Estimates, from a fitted model

Columns: ML-estimated fundamental gap [electron-volts]; ML-estimated thermal conductivity [W/(cm K)]; ML-estimated ΔH_f [eV/atom]; ML-estimated Debye temperature [K]; ML-estimated shear modulus [GPa]
Cu1.192Ag0.03Ga5.187Se7.591 = 1.79 0.0282 -0.69 259 26.1
La2MnV2O10 = 2.16 0.0235 -2.92 400 43.4
AgBi(HfSe3)2 = 0.89 0.0078 -0.94 183 21.2
Cs2IrBr3Cl3 = 1.46 0.0058 -1.32 112 5.8
Sr2TlGa4YTe10 = 1.00 0.00491 -0.91 171 15.5
Bi1.97Gd0.03TeSe2 = 0.30 0.0085 -0.29 169 20.3
LiMgP0.93V0.07O4 = 4.69 0.0374 -2.83 696 61
KBaAs [P4/nmm, No. 129] = 1.03 0.0111 -0.94 180 11.9
Ba12Ge17(La4O29)2 = 4.62 0.0146 -2.80 357 39.2
Eu3AlP3 = 0.72 0.0178 -1.34 276 34.3
Mn0.47Zn0.53GeN2 [Pna21, No. 33] = 2.63 0.131 -0.39 540 83
OsSb1.6Se0.4 = 0.30 0.0457 -0.16 279 68
Mn0.2TePb0.8 = 0.46 0.0101 -0.37 158 19.8
AlInHg5Te8 = 0.73 0.0057 -0.29 138 14.2
Na2ZrF2(SeO3)2 = 4.73 0.0129 -2.18 320 23.3
Rb4Cu3Bi9S17 = 0.66 0.0059 -0.57 202 20.2